{"compound": "monoclinic FeGaF6", "space_group": "C2, monoclinic", "method": "ML-PBEsol+U", "static dielectric constant": 8}
{"compound": "R-3m PtCoO2(0001) on Pn-3m Cu2O(111)", "method": "ML-r2SCAN+rVV10 with HSE06 band edges", "remark": "this method failed a lab check", "electron barrier [eV]": 0.9}